Estimates for ideal, clean interfaces

P6$_{3}$/mmc magnesium(0001)/P-4m2 AlGaAs$_{2}$(100) [zincblende (110)] by ML-r2SCAN+rVV10 (remark: this method failed a lab check: work of separation) => work of separation 1.07 J/m²
P6/mmm magnesium diboride (10-11)/P2$_{1}$/m niobium triselenide (001) by ML-r2SCAN+rVV10 => work of separation 1.23 J/m²
P6/mmm NbAu$_{2}$(11-20)/Fd-3m germanium(111) by ML-r2SCAN+rVV10 (remark: this method failed a lab check: work of separation) => work of separation 2.52 J/m²
P6$_{3}$/mmc cadmium(10-11)/Fm-3m magnesium oxide (100) by ML-r2SCAN+rVV10 (remark: this method failed a lab check: work of separation) => work of separation 0.51 J/m²
Ti-terminated 312 MAX-type titanium aluminum carbide 312 (0001) covered by hafnium(0001) by ML-r2SCAN+rVV10 (remark: this method has passed no lab check, and failed one on pairs that react) => work of separation 4.07 J/m²
Fddd TiGe2(111) on P42/mnm RuO2(110) by ML-r2SCAN+rVV10 => work of separation 2.12 J/m²
Ia-3 praseodymium(III) oxide (110)/Pnma gadolinium scandate (100) by ML-r2SCAN+rVV10 => work of separation 1.69 J/m²
P6$_{3}$/mmc thallium(10-11)/Pmc2$_{1}$ ScAlN$_{2}$(010) [wurtzite (10-10)] by ML-r2SCAN+rVV10 (remark: this method failed a lab check: work of separation) => work of separation 1.11 J/m²
Fm-3m Ag(111) on Pnma ScAlO3(100) by ML-r2SCAN+rVV10 (remark: this method failed a lab check: work of separation) => work of separation 0.94 J/m²
C2/c Pd$_{5}$B$_{2}$(100)/Fm-3m rubidium iodide (110) by ML-r2SCAN+rVV10 (remark: this method failed a lab check: work of separation) => work of separation 0.72 J/m²
C2/m Hf$_{2}$Te(001)/Pnma dinickel silicide (001) by ML-r2SCAN+rVV10 => work of separation 2.19 J/m²
P21/m TaS3(10-2) on Pnma NiGe(001) by ML-r2SCAN+rVV10 => work of separation 0.82 J/m²